formula & space group & functional & predicted E$_{g}$ [eV] \\
\hline
Sn6Ge16ISbO48 & P1 & ML-GW (G0W0@r2SCAN) & 3.01 \\
Ca2GdAgAsBr5 & I4mm & ML-HSE06 & 1.56 \\
ISbS2 & R3m & ML-HSE06 & 1.11 \\
Ca$_{2}$ZnAsP & Cmc2$_{1}$ & an ML model of an optimally tuned hybrid with spin-orbit coupling & 1.61 \\
K$_{7}$Hf$_{6}$InMo$_{2}$O$_{23}$ & P$\bar{1}$ & ML-HSE06 & 3.54 \\
Al$_{2}$AmBr$_{8}$ & P2/c & ML-HSE06 & 3.27 \\
KGe26Te27 & Fm-3m & ML-HSEsol & 0.00 \\
TeWCl4O4 & Cmmm & ML-HSE06 & 2.86 \\
La$_{6}$Al$_{9}$Sb$_{4}$Te$_{12}$P & P$\bar{3}$m1 & ML-HSE06 & 0.93 \\
NaCr(SO$_{4}$)$_{2}$ & P$\bar{3}$ & ML-HSE06 & 5.00 \\
La$_{5}$Ni$_{2}$Bi$_{3}$Sn$_{2}$ & P$\bar{3}$m1 & ML-HSE06 & 0.00 \\
B$_{4}$O$_{3}$N$_{2}$ & C2/c & ML-HSE06 & 6.30 \\